Estimates for ideal, clean interfaces

ScB$_2$ (11$\bar{2}$0) with a Pd (111) overlayer was studied in estimated r2SCAN+rVV10, where its work per unit area to separate the interface into two free surfaces equals 4.72 J m⁻².
Within estimated r2SCAN+rVV10, BaGeO$_3$ (001) with a Fe (100) overlayer (remark: this method failed a lab check: work of separation) is found to have a work per unit area to separate the interface into two free surfaces of 0.77 J m⁻².
Within estimated r2SCAN+rVV10, Mo$_5$Si$_3$ (101) with a Ru (10$\bar{1}$1) overlayer is found to have a work per unit area to separate the interface into two free surfaces of 5.27 J m⁻².
Within estimated r2SCAN+rVV10, NaO (0001) with a K$_3$Bi (0001) overlayer is found to have a work per unit area to separate the interface into two free surfaces of 0.61 J m⁻².
I4/mmm Y2BiO2(101) on P21/m HfS3(001) was studied in estimated r2SCAN+rVV10 (remark: this method failed a lab check: work of separation), where its work per unit area to separate the interface into two free surfaces equals 0.92 J m⁻².
tetragonal BaTiO$_3$ (100) with a KBr (100) overlayer was studied in estimated r2SCAN+rVV10, where its work per unit area to separate the interface into two free surfaces equals 0.41 J m⁻².
ScTaO$_4$ (010) with a Ta$_5$B$_6$ (010) overlayer was studied in estimated r2SCAN+rVV10 (remark: this method failed a lab check: work of separation), where its work per unit area to separate the interface into two free surfaces equals 1.16 J m⁻².
Pnma GdScO3(110) on P63mc AlN(11-20) was studied in estimated r2SCAN+rVV10, where its work per unit area to separate the interface into two free surfaces equals 2.66 J m⁻².
Within estimated r2SCAN+rVV10, AlGaAs$_2$ (001) [zincblende (100)] with a MgSe (100) overlayer is found to have a work per unit area to separate the interface into two free surfaces of 0.89 J m⁻².
Ti$_9$Se$_2$ (010) with a TaTe$_4$ (100) overlayer was studied in estimated r2SCAN+rVV10, where its work per unit area to separate the interface into two free surfaces equals 1.79 J m⁻².
Within estimated r2SCAN+rVV10, GeAsSe (001) with a Th (100) overlayer (remark: this method failed a lab check: work of separation) is found to have a work per unit area to separate the interface into two free surfaces of 2.51 J m⁻².
I4/mcm Ta5Si3(211) on Im-3m Li(100) was studied in estimated r2SCAN+rVV10, where its work per unit area to separate the interface into two free surfaces equals 2.2 J m⁻².
Within estimated r2SCAN+rVV10, Ni$_3$Ge (111) with a NiMnSb (100) overlayer is found to have a work per unit area to separate the interface into two free surfaces of 3.03 J m⁻².
Within estimated r2SCAN+rVV10, PtCoO$_2$ (01$\bar{1}$2) with a NiGe (101) overlayer is found to have a work per unit area to separate the interface into two free surfaces of 2.33 J m⁻².
Cmcm YGe3(010) on P42/mnm MgH2(110) was studied in estimated r2SCAN+rVV10 (remark: this method failed a lab check: work of separation), where its work per unit area to separate the interface into two free surfaces equals 1.24 J m⁻².
Within estimated r2SCAN+rVV10, Nb$_5$Te$_4$ (100) with a ZrSi (001) overlayer is found to have a work per unit area to separate the interface into two free surfaces of 1.13 J m⁻².
Pm-3m LaSn3(110) on Pm-3m CsPbCl3(110) was studied in estimated r2SCAN+rVV10 (remark: this method failed a lab check: work of separation), where its work per unit area to separate the interface into two free surfaces equals 0.68 J m⁻².
Within estimated r2SCAN+rVV10, Ta(110) on CoO-ended PtCoO2(01−11) (delafossite structure) (remark: this method has passed no lab check, and failed one on pairs that react) is found to have a reversible work per unit area to separate the interface into two free surfaces of 4.28 J m⁻².
CrB$_4$ (101) with a HoTl (110) overlayer was studied in estimated r2SCAN+rVV10, where its work per unit area to separate the interface into two free surfaces equals 2.82 J m⁻².
MgAg (111) with a Pt (100) overlayer was studied in estimated r2SCAN+rVV10, where its work per unit area to separate the interface into two free surfaces equals 3.95 J m⁻².
YNi$_2$ (111) with a SrAg$_5$ (0001) overlayer was studied in estimated r2SCAN+rVV10, where its work per unit area to separate the interface into two free surfaces equals 2.31 J m⁻².
BaAg$_2$ (121) with a HoTe (100) overlayer was studied in estimated r2SCAN+rVV10, where its work per unit area to separate the interface into two free surfaces equals 1.01 J m⁻².
Within estimated r2SCAN+rVV10, LaS (100) with a MoP (10$\bar{1}$1) overlayer is found to have a work per unit area to separate the interface into two free surfaces of 2.42 J m⁻².
Within estimated r2SCAN+rVV10, Pm-3m TiRe(110) on P-6m2 MoP(10-10) is found to have a work per unit area to separate the interface into two free surfaces of 4.86 J m⁻².